Surrogate-model predictions

P4/nmm TaMoN(001) deposited on R-3m NiCl2(0001) / ML-estimated r2SCAN+rVV10 (remark: this method failed a lab check: work of separation) / ideal work of separation (W_sep): 0.58 J m⁻²
I4_1md TaP(001) deposited on Pnnm PtO2(010) / ML-estimated r2SCAN+rVV10 (remark: this method failed a lab check: work of separation) / ideal work of separation (W_sep): 5.64 J m⁻²
P63/mmc Ti2GaC(10-10) on P4/mmm MnIr(112) / ML-estimated r2SCAN+rVV10 / ideal work of separation (W_sep): 3.16 J m⁻²
P63/mmc Co(10-10) on Fm-3m Co2MnGe(100) / ML-estimated r2SCAN+rVV10 / ideal work of separation (W_sep): 4.7 J m⁻²
I4/m Zr5Te4(100) deposited on Im-3m Mo(110) / ML-estimated r2SCAN+rVV10 / ideal work of separation (W_sep): 1.93 J m⁻²
Fd-3m SrPd2(111) deposited on P6_3/mmc C(0001) / ML-estimated r2SCAN+rVV10 / ideal work of separation (W_sep): 0.85 J m⁻²
I4_1/amd GdVO4(100) deposited on F-43m Li2AgSb(110) / ML-estimated r2SCAN+rVV10 / ideal work of separation (W_sep): 1.28 J m⁻²
P6_3/mmc VP(10-10) deposited on Pm-3m LaMg(110) / ML-estimated r2SCAN+rVV10 / ideal work of separation (W_sep): 2.45 J m⁻²
V(110) on CaTiO3(001) (orthorhombic perovskite structure) / ML-estimated r2SCAN+rVV10 (remark: this method failed a lab check: a work of adhesion's change between two substrates) / separation work: 2.52 J m⁻²
Pbam Y4C5(010) deposited on P-42_1c Pd4Se(100) / ML-estimated r2SCAN+rVV10 / ideal work of separation (W_sep): 3.4 J m⁻²
P63/mmc Co(10-11) on Pbcn MgTe2O5(010) / ML-estimated r2SCAN+rVV10 (remark: this method failed a lab check: work of separation) / ideal work of separation (W_sep): 1.23 J m⁻²
R-3c InF3(01-12) on I4/m Ba2CaWO6(101) / ML-estimated r2SCAN+rVV10 / ideal work of separation (W_sep): 0.79 J m⁻²
CuAu(101)/B-terminated aluminium diboride-type TaB2(0001) / ML-estimated r2SCAN+rVV10 (remark: this method has passed no lab check, and failed one on pairs that react) / separation work: 2.5 J m⁻²
P6_3/mmc Cr2AlC(10-10) deposited on P6_3/mmc WSe2(0001) / ML-estimated r2SCAN+rVV10 (remark: this method failed a lab check: work of separation) / ideal work of separation (W_sep): 0.46 J m⁻²
Pm-3m YZn(110) deposited on Fd-3m TiW(111) [bcc (111)] / ML-estimated r2SCAN+rVV10 / ideal work of separation (W_sep): 3.13 J m⁻²
C2/m Ga4GeO8(001) deposited on Cmc2_1 Rb2S3(110) / ML-estimated r2SCAN+rVV10 / ideal work of separation (W_sep): 0.76 J m⁻²
R32 Ni3S2(10-11) on I4mm BaSrTi2O6(110) [perovskite (100)] / ML-estimated r2SCAN+rVV10 (remark: this method failed a lab check: work of separation) / ideal work of separation (W_sep): 1.19 J m⁻²
P4/mmm CoPt(101) on P63/mmc Zn(0001) / ML-estimated r2SCAN+rVV10 / ideal work of separation (W_sep): 3.27 J m⁻²
R-3m LaSb5O12(10-14) deposited on Fm-3m Cs2SnCl6(110) / ML-estimated r2SCAN+rVV10 / ideal work of separation (W_sep): 0.35 J m⁻²
I4/mmm Y2BiO2(001) on Pm-3m RuAl(100) / ML-estimated r2SCAN+rVV10 / ideal work of separation (W_sep): 3.28 J m⁻²
Pt3Sn(111)/monoclinic tungsten trioxide-type WO3(001) / ML-estimated r2SCAN+rVV10 (remark: this method failed a lab check: a work of adhesion's change between two substrates) / separation work: 0.67 J m⁻²
Rh(001) on WO2(111) (tugarinovite structure) / ML-estimated r2SCAN+rVV10 (remark: this method has passed no lab check, and failed one on pairs that react) / separation work: 2.42 J m⁻²
Fm-3m AgBr(100) deposited on Pnma SrTa2O6(100) / ML-estimated r2SCAN+rVV10 / ideal work of separation (W_sep): 0.53 J m⁻²
P-62m Pt2Ge(10-10) on P-62m Pd2Si(10-10) / ML-estimated r2SCAN+rVV10 / ideal work of separation (W_sep): 3.98 J m⁻²